# A fitted model's guesses for materials that may not exist (not first-principles results)

Ta5Si3(110) [I4/mcm] on top of TiO2(100) [P42/mnm] by ML-r²SCAN+rVV10 with HSE06 band edges (remark: this method failed a lab check) → Φ_Bn 0.47 eV